Predictions of a model fitted to DFT.

Formula	Symmetry	System	Theory	Remark	E(+1/0) - E_VBM [eV]
PdS₂O₅	C2/c, No. 15	vanadium-for-palladium substitution	ML-HSE06	further charges may be stable	1.34
Mg2TeS	I-42d	F on S's site	ML-r2SCAN with HSE06 band edges	further charges may be stable	2.53
RbNa₂AlO₃	Pmmn, No. 59	sodium self-interstitial	ML-HSE06	further charges may be stable	4.80
LiAlP₂Se₆S	Immm, No. 71	beryllium-for-aluminum substitution	ML-HSE06	further charges may be stable	0.29
Sr₃In₂O₆	I4/mmm, No. 139	lanthanum-for-strontium substitution	ML-r2SCAN with HSE06 band edges	further charges may be stable	2.37
Ag₂MgSnS₄	I4̄, No. 82	cobalt-for-magnesium substitution	ML-DD-RSH-CAM	further charges may be stable	0.46
Sr3TeS2	P-3m1	V on S's site	ML-r2SCAN with HSE06 band edges	further charges may be stable	0.94
Ca3O(CO4)	I4/mcm	interstitial C	ML-r2SCAN with HSE06 band edges	further charges may be stable	3.10
Ge₅Si₁₁	Cm, No. 8	vanadium-for-germanium substitution	ML-DD-RSH-CAM	further charges may be stable	0.01
NaSmSe₂	R3̄m, No. 166	zirconium-for-samarium substitution	ML-r2SCAN+rVV10 with HSE06 band edges	further charges may be stable; 4f levels left out	2.06
SrHfS₃	Pnma, No. 62	niobium-for-hafnium substitution	ML-r2SCAN with HSE06 band edges	further charges may be stable	1.47
ZnSiO₃	R3̄, No. 148	missing silicon atom	ML-r2SCAN with HSE06 band edges	further charges may be stable	1.48
BaPdSeO6	P312	Pd on Se's site	ML-HSE06	further charges may be stable	0.49
SrS	Fm3̄m, No. 225	fluorine-for-sulfur substitution	ML-DD-RSH-CAM	further charges may be stable	4.05
Zn2SnO4	Imma	Sb on O's site	ML-r2SCAN with HSE06 band edges	further charges may be stable	2.10
BaCa₂Se₃O₉	Cmcm, No. 63	chlorine-for-oxygen substitution	ML-r2SCAN with HSE06 band edges	further charges may be stable	2.34